# ML estimates for real and hypothetical materials

SiGe (90.625% Ge)/MgS heterojunction on a (001) GaAs substrate by ML-HSE06 + SOC (remark: this method failed a lab check) → electron barrier from the first layer into the second 0.49 eV
SiGe (90.625% Ge)/SiGe (53.125% Ge) heterojunction on a (110) Hg0.4375Mg0.5625S substrate by ML-HSE06 + SOC (remark: this method failed a lab check) → electron barrier from the first layer into the second -0.05 eV